Estimated by a model fitted to DFT

Within surrogate DFT (r2SCAN), interstitial Sb (Sb$_{\mathrm{i}}$) diffusion in calcium fluoride (Fm$\bar{3}$m) (fluorite-type, 1- charge state) is found to have a migration barrier of 0.8 eV.

Within ML-estimated DFT (r2SCAN), interstitial Hf (Hf$_{\mathrm{i}}$) diffusion in zirconium orthosilicate (I4$_{1}$/amd) (zircon-type, 2+ charge state) is found to have a migration barrier of 0.61 eV.